Learned estimates of DFT results for known or invented materials (not simulated directly):

lanthanum zinc arsenide (LaZn2As2) (P-3m1)
functional: ML-r2SCAN meta-GGA
Debye temperature θ_D: 262 K

Ca4P2O (110) with a δ-NbN (100) overlayer
functional: ML-r2SCAN+rVV10
shortest nearest-neighbor distance across the interface: 2.36 Å

ordered CdTe0.5Se0.5 (P3m1)
functional: ML-r2SCAN and r2SCAN+rVV10
ionic dielectric constant ε_ion: 3.31

intermetallic Ag5Au2Al5 (C2/m)
functional: ML-r2SCAN meta-GGA
reflectivity (550 nm): 69.9 %

yttrium thallium scandium selenide (Y2TlScSe4) (I-4)
functional: ML-r2SCAN+SOC
valence-band spin-splitting coefficient α: 0.1012 eV Å

strontium manganese molybdenum oxide (Sr2MnMoO6) (P1), at T = 300 K
functional: ML-r2SCAN+U
κ-weighted median phonon relaxation time: 3.84 ps

K2ZnSiSe4 (Fddd)
functional: ML-r2SCAN+rVV10
vibrational free energy at 1000 K: -455 meV per atom

Li4TeO5 (I222)
functional: ML-r2SCAN meta-GGA
predicted minimum direct band gap: 3.64 eV

Rb2B6RhS6F12 (P1)
functional: ML-r2SCAN shifted to the HSE06 gap
Δn(λ → ∞): 0.30

intermetallic La2Ni5Cu12 (R-3m)
functional: ML-r2SCAN meta-GGA
plasmonic quality factor −ε_1/ε_2 at 633 nm: 0.34

GaSbO4 (Pnc2), at 300 K
functional: ML-r2SCAN meta-GGA
C_V/V: 2.81 MJ/(m³ K)

melt-quenched amorphous Zr54Si46
functional: ML-r2SCAN meta-GGA
remark: a learned potential made the glass
mean bond distance: 2.979 Å